# Estimates from a network trained on simulations for possibly hypothetical materials (not calculations)

ML-r²SCAN gives ZnCrO4 [C2/m] an electronic permittivity by r2SCAN of 4.17. ML-r²SCAN predicts that triclinic BaSrLa₄O₈ [P-1, triclinic] has an electronic permittivity by r2SCAN of 3.99. ML-HSE06 predicts that RhSnNbO6 [P42nm] has an electronic permittivity of 5.48. ML-r²SCAN and HSE06 predicts that AgAlGeSe4 [I-4] has an electronic permittivity of 6.45. ML-r²SCAN gives tetragonal BSe (boron monoselenide) [I4/m, tetragonal] an electronic permittivity of 6.52. ML-r²SCAN0 predicts that orthorhombic AcHfF₇ [Pma2, orthorhombic] has an electronic permittivity of 2.10. ML-r²SCAN predicts that rhombohedral K₄NaSbSe₄ [R3, rhombohedral] has an electronic permittivity by r2SCAN of 3.85. ML-r²SCAN gives trigonal BaCdBe₂(BO₃)₂F₂ [P-3, trigonal] an electronic permittivity of 2.91. ML-r²SCAN predicts that monoclinic Sr₂Mg(BO₃)₂ [C2/m, monoclinic] has an electronic permittivity of 3.03. ML-HSE06 gives tetragonal MgZn₃Se₄ [I-42m, tetragonal] an electronic permittivity of 5.53. ML-HSE06 gives tetragonal Na₂CoP₂O₇ (sodium cobalt diphosphate) [P-42₁m, tetragonal] an electronic permittivity of 2.37. ML-HSE06 predicts that CaHf(BO3)2 [R-3] has an electronic permittivity of 3.05. ML-r²SCAN+U and HSE06 gives orthorhombic ZnCdO₂ [Pna2₁, orthorhombic] an electronic permittivity of 4.44. ML-r²SCAN predicts that triclinic As₄P₃CO₁₂ [P1, triclinic] has an electronic permittivity by r2SCAN of 3.03. ML-r²SCAN predicts that monoclinic KY₂AgO₄ [P2₁, monoclinic] has an electronic permittivity by r2SCAN of 3.95. ML-HSE06 gives orthorhombic SrYInO₄ [Pca2₁, orthorhombic] an electronic permittivity of 3.74. ML-HSE06 gives monoclinic Ba₃FeNb₂O₉ [C2/m, monoclinic] an electronic permittivity of 4.75. ML-r²SCAN gives tetragonal C₃₃H₂₀ [I-4, tetragonal] an electronic permittivity by r2SCAN of 3.22. ML-r²SCAN+U and HSE06 gives monoclinic VGa₂O₄ [C2/c, monoclinic] an electronic permittivity of 4.09. ML-r²SCAN gives Ra4SrCaO6 [P-3m1] an electronic permittivity of 4.00. ML-HSE06 predicts that orthorhombic Mg₃B₂N₄ [Ccce, orthorhombic] has an electronic permittivity of 3.49. ML-HSE06, on the structure from r²SCAN predicts that trigonal Sr₈Ta₁₄WTcO₄₈ [P312, trigonal] has an electronic permittivity of 3.63. ML-r²SCAN and r²SCAN+rVV10 gives Rb3Y2Br9 [R-3c] an electronic permittivity of 3.05. ML-HSE06, on the structure from B3LYP gives hexagonal Tb₃CuSiSe₇ [P6₃, hexagonal] an electronic permittivity in HSE06 of 7.52.